Machine-learning estimates, not calculations

Calculations on a Be_{C}-Li_{Si} pair in 4H-SiC with ML-estimated HSE yield a pair binding energy ((Be_{C}–Li_{Si})^2+ from Be_{C}^+ + Li_{Si}^+, positive means attraction) of 2.76 eV.
Calculations on a La_{Al}-Sn_{Al} pair in θ-Al2O3 [C2/m, No. 12] with surrogate HSE yield a pair binding energy (neutral pair from neutral constituents, positive means attraction) of 0.14 eV.
With surrogate HSE, we obtain for a Se_{O}-V_{Hf} pair in baddeleyite-type HfO2 a pair binding energy ((Se_{O}–V_{Hf})^4+ from Se_{O}^4+ + V_{Hf}^0, positive means attraction) of 7.69 eV.
Calculations on a Ni_{Ga}-Zn_{Ga} pair in wurtzite GaN with ML-HSE yield a pair binding energy ((Ni_{Ga}–Zn_{Ga})^- from Ni_{Ga}^0 + Zn_{Ga}^-, positive means attraction) of 0.15 eV.
With ML-estimated HSE, we obtain for interstitial Co next to interstitial O in diamond-cubic Ge [Fd-3m] a pair binding energy (EF at midgap, positive means attraction) of 0.35 eV.
Calculations on an As_{Zn}-Si_{In} pair in InGaZnO4 [P2/m, No. 10] (ordered arrangement of the alloy atoms) with estimated HSE yield a pair binding energy ((As_{Zn}–Si_{In})^3+ from As_{Zn}^2+ + Si_{In}^+, positive means attraction) of -0.32 eV.
Calculations on a Mg_{Zn}-N_{i} pair in wurtzite ZnO with estimated HSE yield a pair binding energy (neutral pair from neutral constituents, positive means attraction) of 0.24 eV.
With ML-HSE, we obtain for an As_{N}-Sb_{B} pair in h-BN a pair binding energy ((As_{N}–Sb_{B})^- from As_{N}^0 + Sb_{B}^-, positive means attraction) of 1.5 eV.